Estimated by a model fitted to DFT

SrAgP (0001) (P63/mmc) covered by TiO2 (101) (P42/mnm)
functional: ML-r²SCAN+rVV10
ideal work of separation: 1.07 J/m^2

LiC (011) (Immm) covered by YSe (100) (Fm-3m)
functional: ML-r²SCAN+rVV10
remark: this method failed a lab check: work of separation
ideal work of separation: 0.72 J/m^2